Estimated by a model fitted to DFT

## P4/nmm PaAs2(001)/R-3m PdCoO2(01-15) interface
ML-predicted r2SCAN+rVV10 results
work of separation: 2.69 J/m²

## Ce(111)/La-terminated La2SiO5(010) interface
ML-predicted r2SCAN+rVV10 results
remark: this method failed a lab check: a work of adhesion's change between two substrates
work of separation: 1.42 J/m²

## Pnma PdSi(011)/P63/mmc YCuO2(10-10) interface
ML-predicted r2SCAN+rVV10 results
remark: this method failed a lab check: work of separation
work of separation: 1.62 J/m²

## P-6m2 MoP(10-10)/Fm-3m TiC(100) interface
ML-predicted r2SCAN+rVV10 results
work of separation: 1.78 J/m²

## P4/mmm TiAl(001)/I4/mmm Pt2Si(101) interface
ML-predicted r2SCAN+rVV10 results
work of separation: 4.25 J/m²

## P4132 Nb3Al2C(100)/P-3m1 PtTe2(0001) interface
ML-predicted r2SCAN+rVV10 results
work of separation: 1.53 J/m²

## Ia-3 Lu2O3(110)/R-3 Ba2BiSbO6(11-20) interface
ML-predicted r2SCAN+rVV10 results
work of separation: 1.16 J/m²

## Pbam Ru5Si3(110)/P6/mmm NbAu2(10-10) interface
ML-predicted r2SCAN+rVV10 results
work of separation: 4.97 J/m²